{"formula": "C3H3CuNaO6", "sg": "P2_13", "xc": "ML-r2SCAN+U+rVV10 and HSE06", "strongest infrared line's intensity [km/mol]": 2227}
{"formula": "Al2InAg6Bi3Se12", "sg": "Pmn2_1", "xc": "ML-DFT (r2SCAN)", "strongest infrared line's intensity [km/mol]": 764}
{"formula": "CsRuPdO3", "sg": "C2/m", "xc": "ML-DFT (r2SCAN)", "strongest infrared line's intensity [km/mol]": 1283}
{"formula": "Lu6UMoS12O3", "sg": "R3", "xc": "ML-DFT (r2SCAN)", "strongest infrared line's intensity [km/mol]": 3042}
{"formula": "AgHg2AlS4", "sg": "R3", "xc": "ML-DFT (r2SCAN)", "strongest infrared line's intensity [km/mol]": 783}
{"formula": "Ca2(HfO3)F2", "sg": "Pbcn", "xc": "ML-DFT (r2SCAN)", "strongest infrared line's intensity [km/mol]": 773}
{"formula": "Gd2Mg2GeO7", "sg": "P-42_1m", "xc": "ML-r2SCAN and HSE06", "strongest infrared line's intensity [km/mol]": 1096}
{"formula": "GaBi3Se3S3", "sg": "P21/m", "xc": "ML-r2SCAN+rVV10 and r2SCAN", "strongest infrared line's intensity [km/mol]": 1158}